crystal	space group	method	plasma frequency [eV]
AgIn2Ir2Mg	#12	ML-r2SCAN	4.43
As2S3Sc6Si	#12	ML-r2SCAN	4.15